Machine-learning estimates, not calculations

Q: What does ML-estimated r²SCAN+rVV10 give for Ho$_{2}$O$_{2}$Se(0001) [P$\bar{3}$m1] with a Nb$_{3}$Te(111) [Pm$\bar{3}$n] overlayer (remark: this method failed a lab check: work of separation)?
A: The interface separation energy is 2.05 J m⁻².

Q: What does ML-estimated r²SCAN+rVV10 give for YPo(100) [Fm$\bar{3}$m] with a tungsten(100) [Im$\bar{3}$m] overlayer?
A: The interface separation energy is 2.58 J m⁻².

Q: What does ML-estimated r²SCAN+rVV10 give for CuBSe$_{2}$(103) [I$\bar{4}$2d] with a TaNi$_{3}$(100) [Pmmn] overlayer (remark: this method failed a lab check: work of separation)?
A: The interface separation energy is 2.09 J m⁻².

Q: What does ML-estimated r²SCAN+rVV10 give for Pt$_{3}$Sn(111) on top of dimolybdenum carbide (101) (remark: this method has passed no lab check, and failed one on pairs that react)?
A: The work of interfacial separation per unit area is 3.58 J m⁻².

Q: What does ML-estimated r²SCAN+rVV10 give for CoGa$_{3}$(111) [P4$_{2}$/mnm] with a Zr$_{3}$Al$_{3}$C$_{5}$(0001) [P6$_{3}$/mmc] overlayer?
A: The interface separation energy is 2.34 J m⁻².

Q: What does ML-estimated r²SCAN+rVV10 give for Fm-3m Co(110) on Pnma BaCu2Se2(001) (remark: this method failed a lab check: work of separation)?
A: The interface separation energy is 2.68 J m⁻².

Task: estimate the ML-estimated r²SCAN+rVV10 result for diplatinum silicide (101) [I4/mmm] with a chromium tetraboride (001) [Pnnm] overlayer.
Answer: interface separation energy 3.23 J m⁻²

Q: What does ML-estimated r²SCAN+rVV10 give for rhenium(0001) [P6$_{3}$/mmc] with a copper dialuminide (101) [I4/mcm] overlayer?
A: The interface separation energy is 4.03 J m⁻².

Task: estimate the ML-estimated r²SCAN+rVV10 result for dititanium carbide (100) [Fd$\bar{3}$m] with a TbHg(100) [Pm$\bar{3}$m] overlayer.
Answer: interface separation energy 2.5 J m⁻²

Q: What does ML-estimated r²SCAN+rVV10 give for scandium fluoride (110) [Pm$\bar{3}$m] with an YPd$_{3}$(110) [Pm$\bar{3}$m] overlayer (remark: this method failed a lab check: work of separation)?
A: The interface separation energy is 1.46 J m⁻².

Task: estimate the ML-estimated r²SCAN+rVV10 result for P-3m1 PdTe2(0001) on I4/mmm WSi2(110).
Answer: interface separation energy 1.46 J m⁻²

Task: estimate the ML-estimated r²SCAN+rVV10 result for P21212 Pd7Se4(110) on Pnnm RuAs2(001) (remark: this method failed a lab check: work of separation).
Answer: interface separation energy 2.42 J m⁻²